Predictions of a model fitted to DFT for known or invented materials (not calculations)

Within ML-r²SCAN, monoclinic Sn3CdCaBaO9 (P2) is found to have a hole mass of 3.8 m_e.
monoclinic Cd3NI2Br (Pm) was studied in ML-r2SCAN+rVV10, where its hole mass equals 0.92 m_e.
Within ML-r2SCAN+rVV10, trigonal indium telluride chloride (P3m1) is found to have a hole mass of 0.83 m_e.
Within ML-r2SCAN+rVV10, BaLaO2I (P21/m) is found to have a hole mass of 2.68 m_e.
Within ML-r2SCAN+rVV10, rhombohedral C15H17PO4 (R-3c) is found to have a hole mass of 9.9 m_e.
rhombohedral Tl2KAsI6 (R-3) was studied in ML-r2SCAN+rVV10, where its hole mass equals 2.24 m_e.
Within ML-r2SCAN+rVV10, tetragonal mercuric chloride (I41/acd) is found to have a hole mass of 2.94 m_e.
Within ML-r²SCAN, triclinic C18H24N6O6S2 (P-1) is found to have a hole mass of 10.4 m_e.
Within ML-r²SCAN, BaCaS2 (Pnma) is found to have a hole mass of 1.11 m_e.
Within ML-r2SCAN+U, orthorhombic Bi2CoO4 (Imma) is found to have a hole mass of 2.09 m_e.
rhombohedral SnSrS2 (R-3m) was studied in ML-r²SCAN, where its hole mass equals 0.49 m_e.
monoclinic CuMoO6P (P21/c) was studied in ML-r2SCAN+U, where its hole mass equals 9.4 m_e.
Within ML-r2SCAN+U, monoclinic GdCo7Be12O24 (C2) is found to have a hole mass of 10.8 m_e.
Within ML-r²SCAN, monoclinic LiPoO2Cl (P21/m) is found to have a hole mass of 2.10 m_e.
tetragonal Ta3Ba2KO10 (P4/mmm) was studied in ML-r²SCAN, where its hole mass equals 2.80 m_e.
hexagonal MoW7Se16 (P-6m2) was studied in ML-r²SCAN, where its hole mass equals 0.98 m_e.
orthorhombic V3Ba2O8 (Pba2) was studied in ML-r2SCAN+U, where its hole mass equals 9.8 m_e.
rhombohedral CdMg4S5 (R3m) was studied in ML-r2SCAN+rVV10, where its hole mass equals 1.49 m_e.
Within ML-HSE06 with spin-orbit coupling where it matters, averaged at 300 K, over all directions, monoclinic LaSiTe3 (P21/c) is found to have a mean hole mass in HSE06 of 0.79 mₑ.
YbFe2O4Br (P4/mmm) was studied in ML-r²SCAN, where its hole mass equals 1.44 m_e.
Within ML-r2SCAN+rVV10, Na4BaSb2 (R-3m) is found to have a hole mass of 0.73 m_e.
Within ML-r²SCAN, KRb3Be2H10 (P3) is found to have a hole mass of 4.9 m_e.
Within ML-r²SCAN, CdGa2Se4 (Fd-3m) is found to have a hole mass of 0.85 m_e.
trigonal YSrKCl6 (P-31c) was studied in ML-r2SCAN+rVV10, where its hole mass equals 7.8 m_e.
rhombohedral NiSi64 (R-3m) was studied in ML-r²SCAN, where its hole mass equals 0.37 m_e.
cubic Hf3Sc2Sr3O12 (Ia-3d) was studied in ML-r²SCAN, where its hole mass equals 4.0 m_e.
rhombohedral InKO2 (R-3m) was studied in ML-r²SCAN, where its hole mass equals 2.93 m_e.
Within ML-r²SCAN, MgRh2O4 (I4/m) is found to have a hole mass of 4.0 m_e.
triclinic UCs2I6 (P-1) was studied in ML-r2SCAN+rVV10, where its hole mass equals 9.1 m_e.
Within ML-r2SCAN+rVV10, monoclinic C8H20Br2N2 (P21/c) is found to have a hole mass of 6.6 m_e.
Within ML-r2SCAN+rVV10, ScHf(CN2)2N (P21/m) is found to have a hole mass of 1.19 m_e.
hexagonal TiNaKTe3 (P63/mmc) was studied in ML-r2SCAN+rVV10, where its hole mass equals 0.52 m_e.